Surrogate-model predictions

crystal & theory & remark & work of separation [J/m²] \\
\hline
TbMg(100)/CaI2(0001) junction & ML-estimated r²SCAN+rVV10 & this method failed a lab check: work of separation & 0.59 \\
CoAl(110) on LaInO3(100) (orthorhombic perovskite structure) & ML-estimated r²SCAN+rVV10 & this method failed a lab check: a work of adhesion's change between two substrates & 2.08 \\
IrGe(011)/HoHg(100) junction & ML-estimated r²SCAN+rVV10 & - & 3.56 \\
Fd-3m ZrMo2(110) on Pna21 MgSiN2(010) & ML-estimated r²SCAN+rVV10 & this method failed a lab check: work of separation & 2.59 \\